Surrogate-model predictions

monoclinic ZrO2, single Lu atom replacing Zr adjacent to Li occupying one Zr site | ML-predicted HSE06 (remark: shallow levels aren't counted) | transition level above valence band (-1/-2) 1.4 eV
HfZrO4 in Pc, Y on Hf's site next to interstitial Zr, an ordered alloy | surrogate HSE06 (remark: shallow levels aren't counted) | E(-2/-3) − E_VBM 5.32 eV
beta-Ga2O3, V_O vacancy beside a Ta_Ga substitution | ML-predicted HSE06 (remark: shallow levels aren't counted) | transition level above valence band (+1/0) 3.66 eV
β-Si3N4 in P63/m, nearest-neighbour configuration of one H atom in an interstitial position and Zr on the Si sublattice | surrogate HSE06 (remark: shallow levels aren't counted) | location of ε(+1/-1) above the valence band edge 3.01 eV